Machine-learning estimates, not calculations

crystal	functional	remark	work of separation W_sep [J m⁻²]
MgAu(110) [Pm-3m] deposited on CuAl2(211) [I4/mcm]	surrogate r²SCAN+rVV10	-	2.02
TbTe(100) [Fm-3m] deposited on ScGe2(010) [Cmcm]	surrogate r²SCAN+rVV10	-	1.32
TaN(10-11) [P-6m2] deposited on TlCl(100) [Pm-3m]	surrogate r²SCAN+rVV10	this method failed a lab check: work of separation	1.27
RuAl(100) [Pm-3m] deposited on PtO2(010) [Pnnm]	surrogate r²SCAN+rVV10	this method failed a lab check: work of separation	4.14
Pd7Se4(100) [P2_12_12] deposited on TiAl3(112) [I4/mmm]	surrogate r²SCAN+rVV10	-	3.1
MgPd(100) [Pm-3m] deposited on BaF2(111) [Fm-3m]	surrogate r²SCAN+rVV10	this method failed a lab check: work of separation	0.64
ZrRh3(111) [Pm-3m] deposited on In(101) [I4/mmm]	surrogate r²SCAN+rVV10	-	2.97
TiPtGe(110) [F-43m] deposited on SnF3(100) [Fm-3m]	surrogate r²SCAN+rVV10	-	1.23
Fm-3m Co(100) on R-3c Zr3O(11-23)	surrogate r²SCAN+rVV10	-	4.44
Fm-3m ZrO2(110) on R-3c Al2O3(01-12)	surrogate r²SCAN+rVV10	-	1.86
Im-3m Mo(100) on R-3m BaNiF6(11-20)	surrogate r²SCAN+rVV10	this method failed a lab check: work of separation	3.84
SrHg(100) [Pm-3m] deposited on MoN(10-10) [P6_3mc]	surrogate r²SCAN+rVV10	-	2.11
Ti2AlC(0001) [P6_3/mmc] deposited on NbN(100) [Fm-3m]	surrogate r²SCAN+rVV10	-	3.74
TiAl(101) [P4/mmm] deposited on HfO2(100) [Pca2_1]	surrogate r²SCAN+rVV10	this method failed a lab check: work of separation	1.96
Au(111) [Fm-3m] deposited on FePt(001) [P4/mmm]	surrogate r²SCAN+rVV10	-	3.73
interface between K(110) and BeO(10−10) (wurtzite type)	surrogate r²SCAN+rVV10	this method failed a lab check: a work of adhesion's change between two substrates	0.41